crystal	method	unrelaxed W_sep [J/m²]
V (110) contact to monolayer PtS2	ML-r2SCAN+rVV10	5.0
monolayer ZrS3 on Re(10-10)	ML-r2SCAN+rVV10	4.9
Ta (110) contact to monolayer MoTe2	ML-r2SCAN+rVV10	1.6
VSe2 contact to monolayer InSe	ML-r2SCAN+rVV10	0.2
Pt (111) contact to monolayer WSi2N4	ML-r2SCAN+rVV10	0.6
TaC (100) contact to monolayer SnSe	ML-r2SCAN+rVV10	0.9
Tl (10-10) contact to monolayer PbI2	ML-r2SCAN+rVV10	0.3
monolayer arsenene on Ir(100)	ML-r2SCAN+rVV10	2.5
Cu (111) contact to monolayer WSSe (S side down)	ML-r2SCAN+rVV10	0.8
Ru (10-11) contact to monolayer phosphorene	ML-r2SCAN+rVV10	4.9
Td-WTe2 contact to monolayer MoS2	ML-r2SCAN+rVV10	0.3
monolayer SnSe2 on NbN(100)	ML-r2SCAN+rVV10	2.3
ZrTe2 contact to monolayer BiOBr	ML-r2SCAN+rVV10	0.2
monolayer SnS on TiSe2	ML-r2SCAN+rVV10	0.4
monolayer GaSe on ZrC(100)	ML-r2SCAN+rVV10	0.5
CoSi2 (110) contact to monolayer SnS	ML-r2SCAN+rVV10	1.5